Q: What does ML-r2SCAN+rVV10 give for the Re (0001)/polar orthorhombic hafnia-structured HfO₂ (100) interface (remark: this method failed a lab check)?
A: The work of separation is 1.76 J/m².

Task: estimate the ML-r2SCAN+rVV10 result for the Co (0001)/Nb-terminated Nb₂AlC (0001) interface (remark: this method failed a lab check).
Answer: work of separation 5.12 J/m²

Task: estimate the ML-r2SCAN+rVV10 result for Cu3Au(111) on YF3(001) (β-YF3 structure) (remark: this method failed a lab check).
Answer: work of separation 0.59 J/m²

Task: estimate the ML-r2SCAN+rVV10 result for Os(0001) on LiYF4(112) (scheelite structure) (remark: this method failed a lab check).
Answer: work of separation 0.59 J/m²

Task: estimate the ML-r2SCAN+rVV10 result for the Al₃Sc (111)/Hf-terminated SrHfO₃ (101) interface (remark: this method failed a lab check).
Answer: work of separation 1.35 J/m²

Task: estimate the ML-r2SCAN+rVV10 result for the Y (0001)/MgF₂ (110) interface (remark: this method failed a lab check).
Answer: work of separation 1.01 J/m²

Q: What does ML-r2SCAN+rVV10 give for Au(001) on Mo-ended Mo2B(001) (CuAl2 structure) (remark: this method failed a lab check)?
A: The work of separation is 3.93 J/m².

Q: What does ML-r2SCAN+rVV10 give for the Ag (001)/LiGaO₂ (100) interface (remark: this method failed a lab check)?
A: The work of separation is 1.29 J/m².

Q: What does ML-r2SCAN+rVV10 give for the Cu (111)/Sr-terminated SrZrO₃ (101) interface (remark: this method failed a lab check)?
A: The work of separation is 1.00 J/m².

Task: estimate the ML-r2SCAN+rVV10 result for Ag(001) on Ta2C(01−11) (anti-CdI2 structure) (remark: this method failed a lab check).
Answer: work of separation 2.50 J/m²

Q: What does ML-r2SCAN+rVV10 give for Al(001) on PdCoO2(01−11) (delafossite structure) (remark: this method failed a lab check)?
A: The work of separation is 3.38 J/m².

Task: estimate the ML-r2SCAN+rVV10 result for the K (110)/MoO₂ (100) interface (remark: this method failed a lab check).
Answer: work of separation 1.16 J/m²

Q: What does ML-r2SCAN+rVV10 give for the Y (0001)/Ti₅Si₃ (101̄0) interface (remark: this method failed a lab check)?
A: The work of separation is 3.01 J/m².

Task: estimate the ML-r2SCAN+rVV10 result for the In (101)/Ti-terminated Ti₂AlN (0001) interface (remark: this method failed a lab check).
Answer: work of separation 3.18 J/m²

Task: estimate the ML-r2SCAN+rVV10 result for the Co (0001)/YTaO₄ (1̄11) interface (remark: this method failed a lab check).
Answer: work of separation 1.13 J/m²

Q: What does ML-r2SCAN+rVV10 give for the Ga (010)/CaF₂ (111) interface (remark: this method failed a lab check)?
A: The work of separation is 0.26 J/m².